Within ML-r2SCAN, tetragonal CaPt6Ge2 in P4/mmm is found to have an imaginary part of the interband dielectric function at 1.25 eV of 36.1. Within ML-r2SCAN+rVV10, Ge22H30MnO4 in P-1 is found to have a longitudinal wave speed cL of 2.96 km s⁻¹. Au2FeSn in I-4m2 was studied in ML-r2SCAN, where its E_form (SOC) equals 0.03 eV per atom. Within ML-r2SCAN+rVV10 shifted to the HSE06 gap, ZnIn2Se2S2 in Cccm is found to have a refractive index n (λ → ∞) of 2.49. monoclinic scandium tantalate in P2/c was studied in ML-r2SCAN shifted to the HSE06 gap, where its ideal solar cell efficiency for a 0.5 μm thick absorber with direct absorption only equals 0.0 %. Within ML-r2SCAN shifted to the HSE06 gap, rhombohedral Ga3O3(AsO4) in R3m is found to have a photon energy at which the direct absorption coefficient reaches 10 μm⁻¹ of 5.85 eV. Within ML-r2SCAN+rVV10, a film of Pnma ThS2 (001) on F-43m InAs (110) is found to have a shortest nearest-neighbour distance across the interface of 2.56 Å. LaCl in Pm-3m was studied in ML-r2SCAN, where its largest gap in the vibrational density of states (VDOS) equals 9 cm^-1.